In2NiAl3 (space group No. 194) by ML-r²SCAN → bare plasma frequency ωpl 6.21 eV
Bi6SbO12 (space group No. 148) by ML-r²SCAN → bare plasma frequency ωpl 1.13 eV
ordered Ba2.5Ca0.5Zr2 (space group No. 123) by ML-r²SCAN → bare plasma frequency ωpl 2.18 eV
Zr6MnRu3Al2O2 (space group No. 99) by ML-r²SCAN → bare plasma frequency ωpl 2.41 eV
Bi3SbTe2 (space group No. 166) by ML-r2SCAN+rVV10, from the Fermi surface → ⟨ωp⟩ 4.18 eV
Zr2Pt5P2 (space group P4/mmm) by ML-r²SCAN → bare plasma frequency ωpl 2.79 eV
Ti6RhN2O (space group C2/m) by ML-r²SCAN → bare plasma frequency ωpl 2.79 eV
Hf2PtAu3 (space group No. 99) by ML-r²SCAN → bare plasma frequency ωpl 3.58 eV
Ca8PtAg2 (space group No. 12) by ML-r2SCAN, from the Fermi surface → ⟨ωp⟩ 2.89 eV
CrPd6Mg (space group No. 123) by ML-r²SCAN → bare plasma frequency ωpl 3.54 eV
Ir2NiGa (space group Cmcm) by ML-r²SCAN → bare plasma frequency ωpl 4.14 eV
Hf6RhSe2 (space group No. 189) by ML-r²SCAN → bare plasma frequency ωpl 3.55 eV
Au2InBi (space group Pm) by ML-r²SCAN → bare plasma frequency ωpl 7.03 eV
TiIn4Pd9Pt6 (space group No. 187) by ML-r²SCAN → bare plasma frequency ωpl 3.41 eV
ScFeCu (space group No. 107) by ML-r²SCAN → bare plasma frequency ωpl 4.14 eV
InIrGa3 (space group No. 221) by ML-r²SCAN → bare plasma frequency ωpl 4.19 eV
YMgV5Mo3N7 (space group No. 25) by ML-r²SCAN → bare plasma frequency ωpl 2.82 eV
Bi4MoPt9Au2 (space group No. 187) by ML-r²SCAN → bare plasma frequency ωpl 3.42 eV
Ca2HfTi2NiAgB6 (space group No. 38) by ML-r2SCAN+rVV10 → bare plasma frequency ωpl 2.92 eV
CaCrGa3 (space group No. 194) by ML-r²SCAN → bare plasma frequency ωpl 2.79 eV
Np3S4 (space group No. 176) by ML-r²SCAN → bare plasma frequency ωpl 1.08 eV
IrPtZn3Sn2 (space group No. 194) by ML-r²SCAN → bare plasma frequency ωpl 5.33 eV
Mn3Fe4Co16Ni3 (space group No. 12) by ML-r²SCAN → bare plasma frequency ωpl 5.23 eV
Mg10Ta15Hg14 (space group No. 15) by ML-r²SCAN → bare plasma frequency ωpl 2.59 eV